## Ca2Ir3Sn4 (space group No. 69)
ML-r2SCAN results
imaginary part of the interband dielectric function at 1 eV: 26.7